These calculated values have been blurred a little, so none is exact

approximate HSE06 gives one Sr atom in place of a host Hf atom with H at an interstitial site as its nearest neighbour in baddeleyite-type HfO2 (remark: the host may rearrange around Sr_Hf–H_i(+1); the host may rearrange around Sr_Hf(0)) an association energy for Sr_Hf(0) + H_i(+1) → Sr_Hf–H_i(+1) of -0.1 eV.

approximate HSE06 predicts that N in place of one C atom paired with a vacant Si site in 4H-SiC in P63mc (remark: N_C–v_Si can rearrange into a lower defect; v_Si can rearrange into a lower defect) has a complex binding energy with E_F at the valence band's top of 0.2 eV.

approximate HSE06 predicts that diffusing Pd interstitials in charge state 0 in Al2O3 (corundum) has a hopping barrier for long-range diffusion (within the (0 0 1) plane) of 1.09 eV.

approximate HSE06 predicts that a Fe_Ga substitution next to a Be interstitial in wurtzite GaN has a binding energy (positive if they attract) (between neutral defects) of 2.42 eV.